Estimates from a network trained on simulations for materials that may not exist (not simulated directly)

the cubic LaP(100)/cubic SnF3(100) heterojunction was studied in ML-r2SCAN+rVV10 with HSE06 band edges, where its hole barrier from LaP into SnF3 equals 2.98 eV.
In0.1875Ga0.8125As0.5625P0.4375/Ga0.125Al0.875P, coherently strained to (001)-oriented GaAs was studied in ML-HSE06 + SOC (remark: this method failed a lab check), where its hole barrier from In0.1875Ga0.8125As0.5625P0.4375 into Ga0.125Al0.875P equals 0.66 eV.
Mg4RhNi (I422) was studied in ML-DFT (r2SCAN), where its resistivity ρ at 300 K equals 11.9 micro-ohm cm.
La2GdCoP2Ru4C3 (I4mm) was studied in ML-DFT (r2SCAN), where its bulk modulus equals 155 GPa.
Within ML-DFT (r2SCAN), BaAg2F8 (I-4) is found to have an electron effective mass of 20.6 m0.
GaAs0.875P0.125/GaAs, coherently strained to (001)-oriented In0.5625Al0.4375P was studied in ML-HSE06 + SOC (remark: this method failed a lab check), where its hole barrier from GaAs0.875P0.125 into GaAs equals -0.02 eV.
Within ML-r2SCAN+rVV10 with HSE06 band edges, the cubic CsF(100)/cubic Gd2O3(110) heterojunction (remark: 4f levels left out) is found to have a hole barrier from CsF into Gd2O3 of -2.44 eV.
Within ML-hybrid DFT (HSE06), Cs4Hf7SnP12O48 (R-3) is found to have a predicted band gap of 6.34 eV.
AgNi2Sn (P4/mmm) was studied in ML-DFT (r2SCAN), where its ħω_p equals 5.45 eV.
Within ML-r2SCAN+rVV10, the (100) surface of Na3Pm9Ho3SnC4 (Amm2) is found to have an E_vac − EF of 2.89 eV.
Within ML-DFT (r2SCAN), Fe0.62Zr0.16Au0.05B0.17 glass (remark: a learned potential made the glass) is found to have a density ρ of 7.83 g/cm^3.
Pt2SnVSe6 (Pnnm) was studied in ML-r2SCAN+rVV10, where its predicted band gap equals 0.00 eV.